These calculated values have been blurred a little, so none is exact

F on O's site next to a vacancy of O in theta-Al2O3 (C2/m) was studied in approximate HSE06, where its E_b for neutral pair from neutral constituents (energy released on pairing) equals 0.27 eV.

As on Si's site next to interstitial O in alpha-quartz SiO2 (P3221) was studied in approximate HSE06 (remark: the host may rearrange around As_Si–O_i(-3); As_Si–O_i(-3) may not be converged), where its E_b for As_Si^-1 + O_i^-2 ⇌ (As_Si-O_i)^-3 (energy released on pairing) equals -1.04 eV.

Within approximate r2SCAN, Pd interstitial migration in diamond-cubic silicon (Fd-3m) (q=0) is found to have a ΔE_m for 3D migration of 0.06 eV.

C on B's site next to a vacancy of N in BN (F-43m) was studied in approximate HSE06 (remark: C_B–v_N can rearrange into a lower defect; at or just beyond a band edge in HSE06), where its ε(+3/+2) − E_v equals -0.47 eV.

Within approximate HSE06, a defect pair of Cl on the O site and Ca on the Zr site in monoclinic zirconia (P2_1/c) is found to have an E_b for n-type limit, E_F = E_c (energy released on pairing) of 0.57 eV.

Within approximate HSE06, a defect pair of a vacant Ga site and In on the Ga site in cubic gallium arsenide (remark: In_Ga–v_Ga can rearrange into a lower defect; v_Ga can rearrange into a lower defect) is found to have an E_b for In_Ga^0 + Va_Ga^-3 ⇌ (In_Ga-Va_Ga)^-3 (energy released on pairing) of 0.21 eV.

Within approximate HSE06, Sn interstitial migration in zinc-blende indium phosphide (F-43m) (q=0) is found to have a ΔE_m for 3D migration of 0.81 eV.

Within approximate HSE06, Co migration by the interstitial mechanism in TiO2 (I41/amd) (anatase, charge +3, unpaired electrons: 2) is found to have a ΔE_m for 3D migration of 0.97 eV.